Estimated by a model fitted to DFT

## R-3 BaSnF6(10-10) on Fm-3m Cs2PbCl6(100)
ML-predicted r2SCAN+rVV10 results
work of separation: 0.36 J/m²

## Cu(111)/4H-structured SiC(11−20)
ML-predicted r2SCAN+rVV10 results
remark: this method failed its lab check
work of separation: 2.67 J/m²

## Pm-3m RuAl(111)/P63/mmc Ho(10-11) stack
ML-predicted r2SCAN+rVV10 results
work of separation: 4.33 J/m²

## Pca21 ZrO2(100)/F-43m BN(100) stack
ML-predicted r2SCAN+rVV10 results
work of separation: 4.69 J/m²

## Fd-3m MgCu2(100)/Pnma Nb2C(100) stack
ML-predicted r2SCAN+rVV10 results
work of separation: 3.39 J/m²

## P63/mcm Zr5Ge3(0001)/Fm-3m PtIn2(111) stack
ML-predicted r2SCAN+rVV10 results
work of separation: 3.01 J/m²

## P63/mmc Zr(0001)/P63/mmc Ru2B3(10-10) stack
ML-predicted r2SCAN+rVV10 results
work of separation: 5.39 J/m²

## I4/mmm NbPd3(112)/I-42d CuInSe2(101) stack
ML-predicted r2SCAN+rVV10 results
remark: this method failed a lab check: work of separation
work of separation: 1.87 J/m²

## P21/c HfO2(10-1)/Cmcm TlI(010) stack
ML-predicted r2SCAN+rVV10 results
work of separation: 0.53 J/m²

## Cmcm BaPd(010)/F-43m BeSe(110) stack
ML-predicted r2SCAN+rVV10 results
remark: this method failed a lab check: work of separation
work of separation: 0.58 J/m²

## Pbcn W2C(101)/P42/mbc PdSe(100) stack
ML-predicted r2SCAN+rVV10 results
remark: this method failed a lab check: work of separation
work of separation: 3.48 J/m²

## P63/mmc TaS2(0001)/C2/c ZrMo2O8(20-1) stack
ML-predicted r2SCAN+rVV10 results
remark: this method failed a lab check: work of separation
work of separation: 0.24 J/m²

## F-43m SiC(110)/Fm-3m Ar(111) stack
ML-predicted r2SCAN+rVV10 results
work of separation: 0.2 J/m²

## K(110) on NiSi(210) (MnP structure)
ML-predicted r2SCAN+rVV10 results
remark: this method has passed no lab check, and failed one on pairs that react
work of separation: 1.45 J/m²

## Cmcm VB(010) on P213 CoSi(100)
ML-predicted r2SCAN+rVV10 results
work of separation: 4.9 J/m²

## Pm-3m HfIr3(110)/I41/amd Mo2N(001) stack
ML-predicted r2SCAN+rVV10 results
work of separation: 4.26 J/m²